Estimates, from a fitted model

tetragonal RbNi2Te2 (I4/mmm)'s ML-estimated electrical resistivity is 140 μΩ cm.